Calculated results with some random noise added

approximate HSE06 run on m-HfO2, 1NN complex of the Nb_Hf substitutional defect with a single Ba atom replacing Hf finished: binding energy associated with Ba_Hf(-2) + Nb_Hf(-1) → Ba_Hf–Nb_Hf(-3) = -0.3 eV
approximate HSE06 run on wurtzite AlN, nearest-neighbour configuration of substitutional Be on the Al site and the H interstitial finished: binding energy of the 0 complex = 2.71 eV